Formula; Functional; Remark; Young's modulus [GPa]
amorphous La44N56 at 2.782 g/cm³; ML-r2SCAN+rVV10; a learned potential made the glass; 106
amorphous Si76Zr12Al12 oxynitride with 48% N; ML-r2SCAN+rVV10; a learned potential made the glass; 155
amorphous germanium-antimony-selenium-sulfur (42 at.% Ge, 10 at.% Sb, 27 at.% Se and 21 at.% S); ML-r2SCAN+rVV10; a learned potential made the glass; 31.2
amorphous Al75Si25 oxynitride with 19% N; ML-r2SCAN+rVV10; a learned potential made the glass; 157
a-In₂₃.₉Si₉.₂Ta₃.₇O₆₃.₃; ML-r2SCAN+rVV10; a learned potential made the glass; 95
amorphous Ni60Ge40 oxide; ML-r2SCAN+rVV10; a learned potential made the glass; 87
amorphous lanthanum-carbon (54 at.% La and 46 at.% C, 1.830 g/cm3); ML-r2SCAN+rVV10; a learned potential made the glass; 40.3
amorphous Hf67Al19Ti14 oxide; ML-r2SCAN+rVV10; a learned potential made the glass; 149